Estimates for ideal, clean interfaces

{"compound": "Ti₂AlN (0001) (P6₃/mmc) deposited on PtAl (111) (P2₁3)", "method": "surrogate r²SCAN+rVV10", "interfacial work of separation [J m⁻²]": 4.59}
{"compound": "I4/mmm Ba2ZnN2(101) on R-3m TlSbTe2(01-12)", "method": "surrogate r²SCAN+rVV10", "interfacial work of separation [J m⁻²]": 0.43}
{"compound": "Cu₂SiSe₃ (010) (Cc) deposited on CdTe (100) (F4̄3m)", "method": "surrogate r²SCAN+rVV10", "interfacial work of separation [J m⁻²]": 0.27}
{"compound": "TbAs (100) (Fm3̄m) deposited on ThNi₂ (101̄1) (P6/mmm)", "method": "surrogate r²SCAN+rVV10", "interfacial work of separation [J m⁻²]": 2.01}
{"compound": "Fm-3m VN(100) on Pm-3m TlBr(100)", "method": "surrogate r²SCAN+rVV10", "remark": "this method failed a lab check: work of separation", "interfacial work of separation [J m⁻²]": 0.36}
{"compound": "CaSnO₃ (101̄4) (R3̄) deposited on CsPbCl₃ (100) (Pm3̄m)", "method": "surrogate r²SCAN+rVV10", "interfacial work of separation [J m⁻²]": 0.93}
{"compound": "film of Ta (110) on HfSi (111)", "method": "surrogate r²SCAN+rVV10", "remark": "this method has passed no lab check, and failed one on pairs that react", "interfacial work of separation [J m⁻²]": 3.74}
{"compound": "P4/mmm PdHg(101) on P63/mmc Lu(0001)", "method": "surrogate r²SCAN+rVV10", "interfacial work of separation [J m⁻²]": 3.21}